formula; symmetry; system; theory; remark; result
BaZn2V2O8; R-3; -; ML-r2SCAN+U; -; electron effective mass m* 6 m_e
C14H12ClNO3; P6_3mc; -; ML-r2SCAN; -; estimated E_gap 3.1 eV
crystalline W3ZrC4/a-ZrO2; -; -; ML-r2SCAN; "a learned potential made the glass; this method failed a lab check"; EWF 4.0 eV
Sm4NiPt2; Cmcm; -; ML-r2SCAN; -; Drude plasma energy ħΩ_p 2.6 eV
Ba2Y4Zn6Ga6AgAu11; I4/mmm; -; ML-r2SCAN; -; B_0 85 GPa
KSr2Hg2V3O12; I4_1/acd; -; ML-HSE06; -; estimated E_gap 3.7 eV
2L-CrSBr; -; -; ML-r2SCAN+rVV10; this method failed a lab check; interlayer separation energy 0.24 J/m^2
KSbO3; Pn-3; (100) surface, from the bulk band edges; ML-HSE06; -; valence band maximum below the vacuum level 6.2 eV